Machine-learning estimates, not calculations

Compound, Symmetry, System, Theory, Remark, Result
HfZrO4, Pc, "Sr on Zr's site next to Sr on Zr's site, an ordered alloy", ML-estimated HSE, shallow levels aren't counted, transition level below conduction band (0/-2) 4.16 eV
HfO2, Pca21, Lu on Hf's site next to a vacancy of Hf, surrogate HSE, shallow levels aren't counted, transition level below conduction band (-2/-3) 4.06 eV
α-Al2O3, #167, C interstitial paired with Ca on the Al site (C_i–Ca_Al), surrogate HSE, shallow levels aren't counted, transition level below conduction band (-1/-2) 2.51 eV
4H-SiC, -, Sc on the Si site paired with Sb on the C site (Sc_Si–Sb_C), ML-HSE, shallow levels aren't counted, transition level below conduction band (+2/+1) 2.84 eV
2H-MoS2, P63/mmc, La on Mo's site next to Ti on Mo's site, ML-estimated HSE, shallow levels aren't counted, transition level below conduction band (-1/-2) 0.44 eV
zircon (ZrSiO4), -, Mo on the Si site paired with C on the O site (Mo_Si–C_O), estimated HSE, shallow levels aren't counted, transition level below conduction band (+2/+1) 4.04 eV
wurtzite ZnO, P63mc, In on Zn's site next to interstitial Mn, estimated HSE, shallow levels aren't counted, transition level below conduction band (+4/+3) 2.44 eV
bixbyite In2O3, Ia-3, Li on In's site next to Ti on In's site, estimated HSE, shallow levels aren't counted, transition level below conduction band (+1/0) 1.94 eV